a crystalline Ru3Ta gate on amorphous HfO2 was studied in ML-DFT-r2SCAN (remark: a learned potential made the glass; this method failed a lab check), where its effective work function equals 4.24 eV. orthorhombic Sr2Cd2In4SnO12 (Pmma) (calculated at 300 K) was studied in ML-DFT-r2SCAN, where its isotopically pure lattice thermal conductivity equals 3.9 W/(m K). Within ML-DFT-r2SCAN, Ir at infinite dilution in hexagonal silver (P6_3/mmc) is found to have a heat of solution from its element of 1.54 eV. Within ML-r²SCAN+rVV10, tetragonal Sc5Ge4Se (I4mm) is found to have a shear modulus of 50 GPa. Within ML-DFT-r2SCAN, the (30-1) facet of monoclinic ZnHf6N3 (P2_1/m) is found to have a work function of 4.00 eV. Within ML-DFT-r2SCAN, CaPtIn (P-62m) is found to have an estimated band gap of 0.00 eV. orthorhombic SrMg3O4 (Cmmm) was studied in ML-DFT-r2SCAN, where its formation energy equals -2.77 eV/atom. Within ML-r²SCAN+rVV10, monoclinic Rb4As2Se5 (Cm) is found to have an estimated band gap of 1.85 eV. Within ML-DFT-r2SCAN, tetragonal Y3Pd12Ga (P4/mmm) is found to have a plasma frequency of 3.50 eV. Cu(BF4)F2 (C2) was studied in ML-DFT-HSE06, where its estimated band gap equals 3.18 eV. Hf2PS2 (P63/mmc) was studied in ML-r²SCAN+rVV10, where its plasma frequency equals 3.37 eV. monoclinic BaZnSnS4 (P2_1/c) was studied in ML-r²SCAN+rVV10, where its estimated band gap equals 2.48 eV.